# ML estimates (not simulated directly)

When Te0.59Sb0.37Ga0.04 glass is calculated with ML-r²SCAN+D3 (remark: a learned potential made the glass), the formation energy is -0.02 eV/atom.